Surrogate-model predictions (not first-principles results):

C1 Ni3 Sr1 in Pm$\bar{3}$m, no. 221 | ML-r2SCAN | heat of formation: 0.08 eV atom⁻¹
Ac1 O4 Ta1 in I4$_1$/a, no. 88 | ML-r2SCAN | heat of formation: -3.52 eV atom⁻¹
O6 Sb1 Ta1 Ti1 in P1, no. 1 | ML-r2SCAN | heat of formation: -2.69 eV atom⁻¹
Co2 Cu1 Ga3 in Pmma, no. 51 | ML-r2SCAN | heat of formation: -0.13 eV atom⁻¹
Cu1 N4 S8 Ti8 in P4/mmm, no. 123 | ML-r2SCAN | heat of formation: -1.56 eV atom⁻¹
V2O(PO4)2 in Pnma | ML-r2SCAN+U | heat of formation: -2.49 eV atom⁻¹
Au1 Pt1 V2 Y1 in P4/nmm, no. 129 | ML-r2SCAN | heat of formation: -0.60 eV atom⁻¹
As4 Cr3 V1 in P2/m, no. 10 | ML-r2SCAN | heat of formation: -0.47 eV atom⁻¹